W4MnTe4(010) surface (space group #8)
functional: ML-r²SCAN+rVV10
surface formation energy: 0.3 J m-2

GaMg2LiSrF10 (space group #187)
functional: ML-GW (G0W0 from r²SCAN)
estimated energy gap: 11.1 eV

RuYSb (space group #216)
functional: ML-r2SCAN
bulk resistivity at room temperature: 56 micro-ohm cm

HfKCsO3(110) surface (space group #63), from the bulk band edges
functional: ML-r2SCAN
VBM depth below vacuum: 3.4 eV